Estimates, from a fitted model

For each compound: ML-estimated bulk modulus [GPa]; ML-estimated Debye characteristic temperature [kelvin]; ML-estimated room-temperature thermal conductivity [W m⁻¹ K⁻¹]
Ni0.9Hg0.1Nb2O6: 179 483 2.59
BaTi(GeO3)3: 101 438 2.05
CsNO2 [Imm2]: 15.6 152 1.20
Na3TmCl6: 20.5 229 1.24
CuNbF6: 20.7 231 1.18
Nb2O9Sr4: 98 410 2.29
BaCsF3: 36.6 220 1.55
SrP6: 32.6 293 2.81